Surrogate-model predictions

P4/mcc TaTe4(100) on Pm-3n V3Sb(110) / estimated r2SCAN+rVV10 / work of separation 3.05 J/m2
film of I4/mcm Nb₅Si₃(100) on Fd3̄m TiW(100) [bcc (100)] / estimated r2SCAN+rVV10 / work of separation 4.09 J/m2
film of R3̄m PdCoO₂(0001) on Pnnm PtGe₂(010) / estimated r2SCAN+rVV10 / work of separation 3.8 J/m2
film of Cmc2₁ MoP₂(010) on Pm3̄m CsHgF₃(110) / estimated r2SCAN+rVV10 (remark: this method failed a lab check: work of separation) / work of separation 1.09 J/m2